Machine-learning estimates, not calculations

1. wurtzite ZnO, niobium at a zinc site beside calcium at a zinc site: surrogate HSE06 (remark: shallow levels aren't counted) +3/+2 level, VBM-referenced 1.55 eV
2. monoclinic HfO2, Re on Hf's site next to Zr on Hf's site: ML-estimated HSE06 (remark: shallow levels aren't counted) thermodynamic +1/0 level above the valence band 3.72 eV